# Output of a DFT surrogate for known or invented materials

1. solid solution of zirconium in ruthenium at a temperature of 600 K: ML-r2SCAN segregation free energy at grain boundaries (ΔF_seg) -0.64 eV
2. rhombohedral HgMg3Se3S (space group R3m, rhombohedral), (11-20)-oriented surface, from the bulk band edges: ML-HSE06 ionisation energy 6.37 eV
3. orthorhombic ZnCs2Cl4 (space group Pna2_1, orthorhombic), (110)-oriented surface, from the bulk band edges: ML-r2SCAN+rVV10 ionisation energy 6.70 eV
4. Li2Ge3Cl8 (space group C2/m): ML-r2SCAN+rVV10 conduction-band effective mass 0.65 m_e
5. monoclinic Ga4CuAs3Te2 (space group P2_1/c, monoclinic): ML-r2SCAN r2SCAN high-frequency relative permittivity 12.4
6. 1L-SnSe2/Mo(111): ML-r2SCAN+rVV10 with HSE06 band edges (remark: this method failed a lab check) n-type SBH 0.34 eV
7. cubic BaSe(100) on top of cubic La2Hf2O7(110): ML-r2SCAN+rVV10 with HSE06 band edges valence band offset (BaSe relative to La2Hf2O7) 2.05 eV
8. tetragonal Rh2Ru6Ag9Zn6 (space group P4/nmm, tetragonal), (102)-oriented surface: ML-r2SCAN WF 4.53 eV
9. a-Co0.69Si0.05B0.26: ML-r2SCAN (remark: a learned potential made the glass) density 7.96 g cm⁻³
10. orthorhombic NdRb5O4 (space group Pmmn, orthorhombic), Rb–O exchange defect, charge: 0: ML-r2SCAN defect formation energy E_form of a closely spaced antisite pair 4.02 eV
11. orthorhombic HfMg5AlSiSn3 (space group Pmm2, orthorhombic): ML-r2SCAN+rVV10 K0 62 GPa
12. monoclinic RhNaSi3 (space group C2/m, monoclinic), (101)-oriented surface: ML-r2SCAN WF 3.95 eV
13. Bi8Mo3S20(SeS4) (space group P1): ML-r2SCAN formation energy from the elements -0.43 eV per atom
14. wurtzite-derived MoZn3N4: ML-r2SCAN static dielectric constant ε0 13.7
15. rhombohedral Al3AsS3 (space group R3c, rhombohedral): ML-r2SCAN estimated energy gap 2.26 eV
16. Pt(001)/YAlO3(010): ML-r2SCAN+rVV10 (remark: this method failed a lab check) work of separation 2.03 J/m²
17. a-Al2O3 covered by Zn3Ba, with 4.5 O/nm² at the interface: ML-r2SCAN (remark: a learned potential made the glass) W_sep (unrelaxed) 2.13 J/m²
18. amorphous Al82P9Si9 oxide: ML-r2SCAN+rVV10 (remark: a learned potential made the glass) density 2.99 g cm⁻³
19. trigonal Bi4As2Se3 (space group P-3m1, trigonal), neutral V_Bi center, under bismuth-rich conditions: ML-r2SCAN+rVV10 E_form 2.01 eV
20. Cu2W2S9 (space group Cm): ML-HSE06 ion-clamped dielectric constant 6.85
21. SnTe (space group Pnma), Te and Sn on each other's sites, charge: 0: ML-r2SCAN+rVV10 defect formation energy E_form of a closely spaced antisite pair 2.14 eV
22. ThGeSe (space group P4/nmm), (001) surface: an ML model of the study of adsorption in HSE06+D4 (starting from r2SCAN+rVV10's structures) E_ads of CO (HSE06+D4) -0.42 eV
23. AcOF (space group P4/nmm), (100) surface, from the bulk band edges: ML-r2SCAN ionisation energy 4.79 eV
24. CuZn(110) on ZrO2(210) (polar orthorhombic hafnia structure): ML-r2SCAN+rVV10 with HSE06 band edges n-type SBH 1.96 eV